{"compound": "Ba4Sr4Mn2Bi5Pt2", "space_group": "P-3m1", "method": "ML-r2SCAN+rVV10", "interband ε2 (2 eV)": 10.1}